Surrogate-model predictions

At the ML-estimated r2SCAN level, interstitial Au [+1] in CdTe in F-43m (zinc-blende) shows an energy barrier for diffusion (excluding formation) of 0.49 eV.
According to surrogate r2SCAN, interstitial Bi in the +3 charge state in zinc-blende GaAs has a migration energy of 1.43 eV.
According to estimated r2SCAN, interstitially diffusing Mn in the +1 charge state in rhombohedral YOF has a migration barrier of 2 eV.
At the surrogate r2SCAN level, the S interstitial with charge +2 in Si3N4 in P63/m (β-phase) shows an activation energy for migration of 0.66 eV.
According to estimated r2SCAN, Ta_int carrying total charge +4 in wurtzite GaN has a migration energy of 1.61 eV.
According to estimated r2SCAN, the P interstitial in charge state +1 in Ge in Fd-3m (diamond-cubic) has a diffusion barrier of 0.42 eV.
According to ML-predicted HSE06, interstitial Mo diffusion in ZrO2 in P21/c (monoclinic, charge +6) has an energy barrier for diffusion (excluding formation) of 2.2 eV.
At the ML-estimated r2SCAN level, W migration by the interstitial mechanism in GeO2 in P42/mnm (rutile, charge +1) shows a migration barrier of 1.76 eV.